Task: estimate the ML-r²SCAN result for NbSi on amorphous HfO2 (remark: a learned potential made the glass; this method failed a lab check).
Answer: eWF 3.9 eV

Q: What does ML-r²SCAN give for an amorphous SiO$_2$/HfO$_2$ gate stack with 75% W–25% Y oxide dipole layer (remark: a learned potential made the glass; this method failed a lab check; the HfO2 is largely crystalline)?
A: The V$_{th}$ shift is -0.22 V.

Q: What does ML-r²SCAN give for the Si(001)/Ti$_5$Ge$_3$ interface, with Zr segregation?
A: The interface energy per unit area is 0.4 J/m^2.

Task: estimate the ML-r2SCAN+rVV10 result for antimony oxysulfide (Sb$_2$OS$_2$) (P-1, #2).
Answer: directionally averaged lattice thermal conductivity κ$_l$ at room temperature for a monoisotopic composition (Peierls–Boltzmann equation, r2SCAN) 2.2 W/mK

Q: What does ML-DD-RSH-CAM give for Mn on Zn's site in AgZnPSe4 (P21/c) (remark: further charges may be stable)?
A: The (+1/0) defect level above the top of the valence band is 0.0 eV.

Q: What does ML-r2SCAN+rVV10 give for the SnS(100)/Y$_2$Si$_2$O$_7$(110) interface (remark: this method failed a lab check)?
A: The W$_{sep}$ is 0.5 J/m^2.

Q: What does an ML model of a learned potential give for amorphous (Al$_2$O$_3$)$_{0.344}$(La$_2$O$_3$)$_{0.256}$(SiO$_2$)$_{0.4}$?
A: The ρ is 4.0 g/cm³.

Q: What does ML-HSE06 give for ordered MnGa$_2$Se$_{0.25}$S$_{3.75}$ (P4$_2$/mmc, #131)?
A: The predicted bandgap energy is 1.8 eV.

Q: What does ML-r²SCAN give for Fe and Gd on each other's sites in Gd3FeO7 (P-1) (charge: 0)?
A: The formation energy of a pair of neighbouring anti-site defects is 2.2 eV.

Q: What does ML-HSE06 with spin–orbit coupling give for an In$_{0.375}$Ga$_{0.625}$As/Zn$_{0.875}$Mg$_{0.125}$Se heterostructure on a (110) GaAs substrate (remark: this method failed a lab check)?
A: The conduction band discontinuity ΔE$_c$ (positive if higher in Zn$_{0.875}$Mg$_{0.125}$Se) is 0.4 eV.

Q: What does ML-r²SCAN give for Ag1 Bi2 Cu1 Te4 (P3m1, #156) (temperature: 300)?
A: The directionally averaged lattice thermal conductivity κ$_l$ at room temperature for a monoisotopic composition (Peierls–Boltzmann equation, r2SCAN) is 0.7 W/mK.

Q: What does ML-r²SCAN give for crystalline YZrN2 on amorphous HfO2 with 7 O/nm² between them (remark: a learned potential made the glass)?
A: The unrelaxed work of separation is 3.4 J/m^2.

Task: estimate the ML model of the study of a defect (r2SCAN, against HSE06's band edges) result for Sb on Si's site in SiO2 (Ibam) (remark: further charges may be stable).
Answer: formation energy of the defect with the Fermi level at mid-gap, under growth conditions that favour it 2.4 eV

Task: estimate the ML-r²SCAN result for CuZn3O2Se2 (P-4m2) (remark: without LO-TO splitting).
Answer: highest-frequency Γ mode without LO–TO splitting 484 cm^-1

Task: estimate the ML-r²SCAN result for a crystalline OsNi electrode on a-Al$_2$O$_3$ (remark: a learned potential made the glass).
Answer: unrelaxed work of separation 1.5 J/m^2

Q: What does ML-r2SCAN+rVV10 give for Co1 Ir2 Se5 (Pmn2$_1$, #31)?
A: The predicted bandgap energy is 0.0 eV.

Task: estimate the ML-r²SCAN result for Ag1 B1 Se4 Sr2(100) surface (I-42m, #121).
Answer: ionisation energy 5.2 eV

Task: estimate the ML-HSE06 result for Cr1 Cu1 Ga1 O4 (Imma, #74).
Answer: ion-clamped dielectric constant 4.8

Q: What does ML-r²SCAN give for amorphous S$_{62}$H$_{38}$ (ρ = 2.319 g/cm³) (remark: a learned potential made the glass)?
A: The static dielectric constant is 7.3.

Q: What does ML-r²SCAN give for the (010) surface of InGaO2 (Pbca)?
A: The ionisation energy is 4.8 eV.

Q: What does ML-r2SCAN+rVV10 give for the HoMg(100)/ZrN(100) interface (remark: this method failed a lab check)?
A: The W$_{sep}$ is 2.1 J/m^2.

Q: What does ML-r2SCAN+rVV10 give for Im-3m Fe(110) on Fm-3m SrF2(110), fit 3 (remark: this method failed a lab check)?
A: The W$_{sep}$ is 0.6 J/m^2.

Q: What does ML-r²SCAN give for TbRh3Sb2 (P-3m1)?
A: The bulk modulus is 143 GPa.

Q: What does ML-r²SCAN give for amorphous (Ta$_2$O$_5$)$_{0.274}$(HfO$_2$)$_{0.446}$(SiO$_2$)$_{0.28}$ (remark: a learned potential made the glass)?
A: The static dielectric constant is 13.